Estimates, from a fitted model

Columns: ML-estimated volume per atom V₀ [Å³]; ML-estimated volume modulus [gigapascals]; ML-estimated Debye temperature [K]
SmSrTe2O8 is 14.0 103 364
FeOs2ClO5 is 12.8 147 337
YbCsI is 47 13.3 111
Rb2Re3H3C3S4O6 is 17.4 19.7 195
KC3N3O is 15.2 13.2 218
NiFeSe2O6 is 12.7 69 363
Cd3Sn6Se7O23 is 15.2 50 274
ZrMo3O8 is 11.1 210 558
Sr2Sc2Ce2Cu2O11 is 12.8 132 449
F2RbS7V is 22 15.2 204
ZnH6C2Se2O6 is 11.7 19.8 259
NdVH5CO7 is 10.1 57 391
SrSiF6 (strontium fluorosilicate) is 12.1 52 368
Li8SbGe2 is 16.6 32.3 386
LiAlW2O8 (P-1) is 10.7 128 433
Nd2As3H3O10 is 12.9 62 339